A fitted model's guesses for possibly hypothetical materials:

compound & symmetry & theory & estimated electronic band gap [eV] \\
\hline
Nb$_2$Ca$_4$O$_9$ & No. 2 & ML-GW (G₀W₀@r2SCAN) & 5.42 \\